These calculated values have been blurred a little, so none is exact.

Here the transition level ε(-2/-1) measured down from the CBM for a Se–vacancy defect pair (Se<sub>As</sub>–Vac<sub>Ga</sub>) in GaAs is given by approximate HSE06 as 1.07 eV.
Based on approximate HSE06, the transition level ε(-1/0) measured down from the CBM for a Re–Se defect pair (Re<sub>Mo</sub>–Se<sub>S</sub>) in 2H-MoS<sub>2</sub> (P6<sub>3</sub>/mmc, no. 194) is estimated at 0.23 eV.
Q: What is the approximate HSE06 transition level ε(+2/+3) measured down from the CBM for a Si–Ta defect pair (Si<sub>Hf</sub>–Ta<sub>Hf</sub>) in o-HfO<sub>2</sub> (Pca2<sub>1</sub>, no. 29) (remark: the host may rearrange around Si_Hf–Ta_Hf(+3))? A: 5.3 eV.
Result for a Si–vacancy defect pair (Si<sub>Hf</sub>–Vac<sub>Hf</sub>) in hafnon (HfSiO<sub>4</sub>), approximate HSE06 level, transition level ε(-2/-1) measured down from the CBM: 6.08 eV.
The approximate HSE06 functional places the transition level ε(-1/0) measured down from the CBM for a B–B defect pair (B<sub>C</sub>–B<sub>C</sub>) in 4H-SiC (P6<sub>3</sub>mc, no. 186) at 1.89 eV.
The approximate HSE06 transition level ε(-1/0) measured down from the CBM for a Sr–vacancy defect pair (Sr<sub>La</sub>–Vac<sub>O</sub>) in rhombohedral LaAlO<sub>3</sub> (R-3c, no. 167) is 1.29 eV.
In approximate HSE06, the transition level ε(+2/+4) measured down from the CBM associated with a Hf–Si defect pair (Hf<sub>La</sub>–Si<sub>La</sub>) in hexagonal La<sub>2</sub>O<sub>3</sub> (P-3m1, no. 164) (remark: the host may rearrange around Hf_La–Si_La(+4)) is about 4.37 eV.
